Rough figures, taken from calculations and perturbed at random.

With the approximate r2SCAN+rVV10 with HSE06 band edges functional, the band offset CBM(MoTeSe) − CBM(HfSe2) for the MoTeSe/HfSe2 vdW heterojunction works out to 0.83 eV.
Note on the HfSeS/HfS2 vdW heterojunction: band offset CBM(HfSeS) − CBM(HfS2) with approximate r2SCAN+rVV10 with HSE06 band edges is 0.03 eV.
Checked the approximate r2SCAN+rVV10 with HSE06 band edges band offset CBM(CdCl2) − CBM(SnSe2) for the CdCl2/SnSe2 vdW heterojunction and got about 2.03 eV.
With exchange and correlation described by approximate r2SCAN+rVV10 with HSE06 band edges, the band offset CBM(PbFI) − CBM(TiNBr) for PbFI on TiNBr is 1.5 eV.
If approximate r2SCAN+rVV10 with HSE06 band edges is used for the PdSe2/PtSSe vdW heterojunction, the resulting band offset CBM(PdSe2) − CBM(PtSSe) is -0.10 eV.
For the band offset CBM(SnO) − CBM(WSTe) for the SnO/WSTe vdW heterojunction, the approximate r2SCAN+rVV10 with HSE06 band edges value is about 0.41 eV.
The approximate r2SCAN+rVV10 with HSE06 band edges result for the band offset CBM(BiOCl) − CBM(BiTeI) of the BiOCl/BiTeI vdW heterojunction is about 0.39 eV.
If approximate r2SCAN+rVV10 with HSE06 band edges is used for the BiBrTe/MoS2 vdW heterojunction, the resulting band offset CBM(BiBrTe) − CBM(MoS2) is about -0.2 eV.
Applied to the PtSeTe/MoxW1−xS2 (x = 0.25) vdW heterojunction, approximate r2SCAN+rVV10 with HSE06 band edges gives the band offset CBM(PtSeTe) − CBM(Mo0.25W0.75S2) as about -0.05 eV.
The approximate r2SCAN+rVV10 with HSE06 band edges band offset CBM(HgI2) − CBM(GaS) for HgI2 on GaS is about -0.59 eV.
The entry for the HfSe2/MoSi2N4 vdW heterojunction records the approximate r2SCAN+rVV10 with HSE06 band edges band offset CBM(HfSe2) − CBM(MoSi2N4) as about -1.2 eV.
We consider the WTeS/WSe2 vdW heterojunction, for which the approximate r2SCAN+rVV10 with HSE06 band edges band offset CBM(WTeS) − CBM(WSe2) is -1.0 eV.
Next is WTe2 on PdSe2, where approximate r2SCAN+rVV10 with HSE06 band edges puts the band offset CBM(WTe2) − CBM(PdSe2) at 0.5 eV.
The approximate r2SCAN+rVV10 with HSE06 band edges data give the band offset CBM(ScOBr) − CBM(WS2) for the ScOBr/WS2 vdW heterojunction as 0.58 eV.
The entry for the PtS2/ZrS2 vdW heterojunction records the approximate r2SCAN+rVV10 with HSE06 band edges band offset CBM(PtS2) − CBM(ZrS2) as about 0.13 eV.
